Surrogate-model predictions

Task: estimate the estimated HSE06 result for Ca on Al's site next to interstitial O in wurtzite AlN (P63mc) (remark: shallow levels aren't counted).
Answer: (0/+1) defect level below the bottom of the conduction band 4.95 eV

Task: estimate the estimated HSE06 result for a Sr dopant on an Al site complexed with an interstitial Cu atom in α-alumina (R-3c) (remark: shallow levels aren't counted).
Answer: (+1/+2) defect level below the bottom of the conduction band 6.95 eV

Q: What does ML-HSE06 give for an O vacancy complexed with an interstitial Mn atom in baddeleyite-type hafnium oxide (remark: shallow levels aren't counted)?
A: The (+4/+5) defect level below the bottom of the conduction band is 4.22 eV.